{"compound": "Ti2CN", "space_group": "Fd-3m", "system": "(100) surface", "method": "ML-DFT-PBEsol", "vacuum work function [eV]": 3.60}
{"compound": "orthorhombic MgSiAsP", "space_group": "I212121", "method": "ML-DFT-HSE06", "predicted band-gap energy [eV]": 1.84}
{"compound": "orthorhombic Co5Pd7", "space_group": "Cmmm", "system": "(0 4 1)-oriented surface", "method": "ML-RPBE", "surface energy [J m⁻²]": 1.38}
{"compound": "trigonal InSiO3", "space_group": "P-31m", "system": "for T = 300 K", "method": "ML-DFT-r2SCAN", "isotopically pure lattice thermal conductivity [W/m·K]": 27.5}
{"compound": "glassy 48Ta2O5·40SiO2·12Sc2O3", "method": "ML-r2SCAN+rVV10", "remark": "a learned potential made the glass", "dens. [g cm⁻³]": 5.89}
{"compound": "triclinic InAu3Al", "space_group": "P-1", "method": "ML-DFT-r2SCAN", "Drude plasma energy ħΩ_p [eV]": 5.95}
{"compound": "AuLa on amorphous Al2O3 with 7 O/nm² between them", "method": "ML-DFT-r2SCAN", "remark": "a learned potential made the glass; this method failed a lab check", "effective work function (EWF) [eV]": 3.73}
{"compound": "monoclinic Na3GaO3", "space_group": "P21/c", "system": "(1 0 0)-oriented surface", "method": "ML-DFT-r2SCAN", "ionisation energy [eV]": 4.14}
{"compound": "orthorhombic LaMgZrN3", "space_group": "Imm2", "method": "ML-DFT-r2SCAN", "predicted band-gap energy [eV]": 0.80}
{"compound": "Lu3V on amorphous Al2O3", "method": "ML-DFT-r2SCAN", "remark": "a learned potential made the glass; this method failed a lab check", "effective work function (EWF) [eV]": 3.37}
{"compound": "Rh10In3Sn3", "space_group": "R3m", "method": "ML-DFT-r2SCAN", "bulk modulus [GPa]": 180}
{"compound": "BaMn5Te6", "space_group": "C2/m", "method": "ML-DFT-HSE06", "predicted band-gap energy [eV]": 1.33}